According to ML-r2SCAN, Sr2Ag4Zn3In [No. 115] has a figure of merit ρλ along the optimal transport axis of 12.3 ×10⁻¹⁶ Ω m².